Task: estimate the ML-r2SCAN result for PbLaRhTiO6 (R3).
Answer: average electron effective mass 1.01 m_e

Task: estimate the ML-r2SCAN result for orthorhombic SrMgOS (Cmc21).
Answer: average electron effective mass 0.36 m_e

Q: What does ML-r²SCAN+rVV10 give for triclinic Be3Bi2P10Se2 (P1)?
A: The average electron effective mass is 0.41 m_e.

Q: What does ML-r2SCAN give for triclinic SnPO3Cl3 (P-1)?
A: The average electron effective mass is 0.89 m_e.

Task: estimate the ML-HSE06 with spin-orbit coupling where it matters, over all directions result for ZrIn2Pt2S4O5 (P3).
Answer: average electron effective mass 0.63 m_e

Q: What does ML-r²SCAN+U give for triclinic CrW3(PO4)6 (P1)?
A: The average electron effective mass is 5.1 m_e.

Q: What does ML-r²SCAN+rVV10 give for orthorhombic Sr2CdAsP (Cmc21)?
A: The average electron effective mass is 0.179 m_e.

Task: estimate the ML-r2SCAN result for tetragonal Ba4MnN5 (I4).
Answer: average electron effective mass 2.27 m_e

Task: estimate the ML-r²SCAN+rVV10 result for triclinic Sn5H7N5O6 (P-1).
Answer: average electron effective mass 0.38 m_e

Task: estimate the ML-r²SCAN+U result for orthorhombic Na5ZnCo2F14 (Cmme).
Answer: average electron effective mass 29 m_e

Q: What does ML-r²SCAN+rVV10 give for orthorhombic Te2P2PtCl (Pbcn)?
A: The average electron effective mass is 0.54 m_e.

Q: What does ML-r²SCAN+rVV10 give for monoclinic Te6H16Cl2N2O3 (P21)?
A: The average electron effective mass is 1.02 m_e.

Q: What does ML-r²SCAN+U give for monoclinic HgNi3(P2O7)2 (P21/c)?
A: The average electron effective mass is 0.79 m_e.

Task: estimate the ML-r²SCAN+rVV10 result for CaYKTe2Se (C2/m).
Answer: average electron effective mass 0.49 m_e

Q: What does ML-r²SCAN+U give for triclinic TiV5FeB2O16 (P1)?
A: The average electron effective mass is 12.0 m_e.

Task: estimate the ML-r²SCAN+U+rVV10 result for CsSnVCl6 (P312).
Answer: average electron effective mass 8.1 m_e

Task: estimate the ML-r²SCAN+rVV10 result for orthorhombic LiSn2O3(OH)3 (Pmn21).
Answer: average electron effective mass 0.38 m_e

Q: What does ML-r²SCAN+rVV10 give for C4H6N6S5 (P21)?
A: The average electron effective mass is 5.3 m_e.

Task: estimate the ML-r2SCAN result for monoclinic As3O(PO4)3 (P21/m).
Answer: average electron effective mass 1.26 m_e

Q: What does ML-r²SCAN+rVV10 give for monoclinic Tl3CeIn2S6 (C2/m)?
A: The average electron effective mass is 0.39 m_e.

Q: What does ML-r2SCAN give for orthorhombic Rb2Li3GaS4 (Ibam)?
A: The average electron effective mass is 0.49 m_e.

Task: estimate the ML-r2SCAN result for monoclinic CuHg2S4 (P2/m).
Answer: average electron effective mass 0.54 m_e

Q: What does ML-r2SCAN give for triclinic U3In2Ag12Sb2O23 (P-1)?
A: The average electron effective mass is 19.7 m_e.

Task: estimate the ML-r²SCAN+rVV10 result for monoclinic C13H11Cl2N2Sb (P21/m).
Answer: average electron effective mass 3.9 m_e

Task: estimate the ML-r²SCAN+rVV10 result for orthorhombic Ce(HSeO3)(SeO3)·2H2O (P212121).
Answer: average electron effective mass 26.4 m_e

Q: What does ML-r2SCAN give for triclinic TlMg2AsO6 (P-1)?
A: The average electron effective mass is 0.37 m_e.

Task: estimate the ML-r2SCAN result for monoclinic FrSO3Br (P21/c).
Answer: average electron effective mass 0.91 m_e

Q: What does ML-r²SCAN+rVV10 give for monoclinic C7H5Br2NSe (P21/c)?
A: The average electron effective mass is 3.8 m_e.

Q: What does ML-r²SCAN+rVV10 give for triclinic O5H22Al11NSn (P-1)?
A: The average electron effective mass is 1.42 m_e.

Task: estimate the ML-r2SCAN result for Y3Cu2AuTe6 (P42/mcm).
Answer: average electron effective mass 0.36 m_e

Q: What does ML-r2SCAN give for monoclinic Al4Cd8Cu3AuS16 (Cm)?
A: The average electron effective mass is 0.227 m_e.

Task: estimate the ML-r²SCAN+rVV10 result for orthorhombic BaGdAgTeS2 (Cmcm).
Answer: average electron effective mass 1.04 m_e